Predictions of a model fitted to DFT for real and hypothetical materials (not simulated directly)

We ran ML-r²SCAN on Ga2CuGeO6 (space group P1, triclinic) and found that its electron effective mass is 9 electron masses.

When SmP5O14 (space group P21/c, monoclinic) is calculated with ML-r²SCAN, the electron effective mass is 0.6 electron masses.

When TlHfS2Cl (space group P21/m) is calculated with ML-r2SCAN+rVV10, the electron effective mass is 0.9 electron masses.

When Ge8H8Cl3N3O4S2 (space group P-1, triclinic) is calculated with ML-r2SCAN+rVV10, the electron effective mass is 1.2 electron masses.

When Cr2AgRb3O8 (space group P-3m1, trigonal) is calculated with ML-r2SCAN+U, the electron effective mass is 8 electron masses.

We ran ML-r²SCAN on NaSbO4H2 (space group C2/m, monoclinic) and found that its electron effective mass is 0.4 electron masses.

We ran ML-r2SCAN+U on PuAsSe3 (space group P21/m) and found that its electron effective mass is 4 electron masses.

We ran ML-r²SCAN on ordered Rb1.5Na0.25Li0.25CO3 (space group Cc, monoclinic) and found that its electron effective mass is 0.6 electron masses.

We ran ML-r²SCAN on SrSiSeO6 (space group P-31c) and found that its electron effective mass is 0.8 electron masses.

When AgC12N2H8Cl (space group C2, monoclinic) is calculated with ML-r2SCAN+rVV10, the electron effective mass is 4 electron masses.

When Cd2ZnSrSbBr5 (space group I4mm, tetragonal) is calculated with ML-r2SCAN+rVV10, the electron effective mass is 0.3 electron masses.

We ran ML-r²SCAN on kalistrontite (K2SrS2O8) and found that its electron effective mass is 0.5 electron masses.

We ran ML-r²SCAN on Ta5EuK2O15 (space group P21, monoclinic) and found that its electron effective mass is 25 electron masses.

When C30H22N4O8 (space group P-1) is calculated with ML-r²SCAN, the electron effective mass is 7 electron masses.

When SnTlK2I8Cl4 (space group Cm, monoclinic) is calculated with ML-r2SCAN+U, the electron effective mass is 1.5 electron masses.

When Hf2CrNaF11 (space group P-1, triclinic) is calculated with ML-r2SCAN+U, the electron effective mass is 14 electron masses.

We ran ML-r2SCAN+U+rVV10 on Tl2MnCl4F2 (space group I4/mmm) and found that its electron effective mass is 1.9 electron masses.

We ran ML-r²SCAN on Si2PuO6 (space group P-43m, cubic) and found that its electron effective mass is 16 electron masses.

We ran ML-r²SCAN on Mg3Sb3P (space group P43212) and found that its electron effective mass is 0.5 electron masses.

When Sn7HfRbCs7Se24 (space group P-1, triclinic) is calculated with ML-r2SCAN+rVV10, the electron effective mass is 1.1 electron masses.

When N7H15NaO7Te (space group P21, monoclinic) is calculated with ML-r2SCAN+rVV10, the electron effective mass is 8 electron masses.

We ran ML-r²SCAN on Na4AgIBr2F16 (space group Cmmm) and found that its electron effective mass is 8 electron masses.

We ran ML-r²SCAN on Na4SbAsF14 (space group C2/c, monoclinic) and found that its electron effective mass is 1.6 electron masses.

When Sn3PbO5 (space group P21, monoclinic) is calculated with ML-r²SCAN, the electron effective mass is 0.7 electron masses.

We ran ML-r2SCAN+rVV10 on C4H4O2N2 (space group P21/c) and found that its electron effective mass is 3 electron masses.

When Ga8BaO16 (space group C2/c, monoclinic) is calculated with ML-r2SCAN+U, the electron effective mass is 2.7 electron masses.

When RbFeSiO4 (space group Pnma) is calculated with ML-r²SCAN, the electron effective mass is 27 electron masses.

When LaMnO(AsO4) (space group P-1) is calculated with ML-r²SCAN, the electron effective mass is 0.6 electron masses.

We ran ML-r2SCAN+U+rVV10 on K2MnF5·H2O (space group Cmcm, orthorhombic) and found that its electron effective mass is 11 electron masses.

When UKRb2Cl6 (space group C2/m, monoclinic) is calculated with ML-r2SCAN+U+rVV10, the electron effective mass is 0.8 electron masses.

When ZrOH2 (space group C2221, orthorhombic) is calculated with ML-r²SCAN, the electron effective mass is 0.8 electron masses.

When Sr2Si2B6O13 (space group I-42d, tetragonal) is calculated with ML-HSE06 with spin-orbit coupling where it matters, the electron effective mass is 1.5 electron masses.